| Compound | Symmetry | System | Method | Remark | Transition level ε(0/+) measured from the VBM [eV] |
|---|---|---|---|---|---|
| Sr2Bi2O7 | Imma | F on O's site | ML-r2SCAN with HSE06 band edges | further charges may be stable | 1.60 |
| BS2 (boron disulfide) | P21/c, monoclinic | point defect Cl_S | ML-r2SCAN+rVV10 with HSE06 band edges | further charges may be stable | 0.91 |
| Ir3VTaMgSb3 | Cm, monoclinic | point defect v_Ta | ML-HSE06 | further charges may be stable | 0.41 |
| BeHgSe2 | I-42d, tetragonal | point defect Cl_Se | ML-r2SCAN with HSE06 band edges | further charges may be stable | 1.84 |
| Al5Li2As3S4 | Pmc21, orthorhombic | point defect S_i | ML-r2SCAN+rVV10 with HSE06 band edges | further charges may be stable | 0.61 |
| K6Si2O7 | P21/c | Ba on K's site | ML-r2SCAN with HSE06 band edges | further charges may be stable | 5.04 |
| RhSbS | P213, cubic | point defect V_Sb | ML-r2SCAN with HSE06 band edges | further charges may be stable | 0.63 |
| Cu3Tb3La2Cs2Te10 | P3m1, trigonal | point defect Cl_Te | ML-r2SCAN+rVV10 with HSE06 band edges | further charges may be stable; 4f levels left out | 1.04 |
| BaF2 (barium fluoride) | Pnma, orthorhombic | point defect Li_i | ML-DD-RSH-CAM | further charges may be stable | 8.97 |
| WInScBaO6 | F-43m, cubic | point defect V_Ba | ML-HSE06 | further charges may be stable | 0.36 |
| Al11O15P | P1, triclinic | point defect P_Al | ML-HSE06 | further charges may be stable | 1.94 |
| K3BN2 | C2/c | N vacancy | ML-DD-RSH-CAM | further charges may be stable | 3.57 |
| C10H8N6Se2Zn | Cmce, orthorhombic | point defect Cl_N | ML-r2SCAN+rVV10 with HSE06 band edges | further charges may be stable | 0.91 |
| C5H6ClN3O3 | P21/c | La on H's site | ML-r2SCAN+rVV10 with HSE06 band edges | further charges may be stable | 2.02 |
| CaSr2O3 | P-3m1, trigonal | point defect Li_Ca | ML-r2SCAN with HSE06 band edges | further charges may be stable | 0.55 |
| NiBi2KS4 | Cmc21, orthorhombic | point defect N_S | ML-HSE06 | further charges may be stable | 0.32 |